Surrogate-model predictions

When the nitrogen–vacancy pair moving on the carbon sublattice in 4H-CSi (space group P6$_{3}$mc) (q = -2) is calculated with ML-predicted hybrid DFT (HSE06), the migration barrier is 3.9 eV.
We ran ML-estimated hybrid DFT (HSE06) on As on Al's site next to interstitial Al in α-Al2O3 (space group R-3c) and found that its binding energy (positive if they attract) (As_Al(-2) + Al_i(+1) → As_Al–Al_i(-1)) is 3.85 eV.
When interstitial arsenic (As$_{\mathrm{i}}$) diffusion in polar orthorhombic HfO$_{2}$ (space group Pca2$_{1}$) (q = +1) is calculated with estimated DFT (r2SCAN), the migration barrier is 1.35 eV.